ML-r2SCAN gives rhombohedral calcium silver germanide Ca₄Ag₂Ge (R-3m) a shear modulus G of 15.9 GPa.
ML-r²SCAN with HSE06 band edges predicts that Ga_Be in tetragonal beryllium gallium oxide BeGa₂O₄ (I-4) (remark: further charges may be stable) has an acceptor ionization energy (0/-) of 4.76 eV.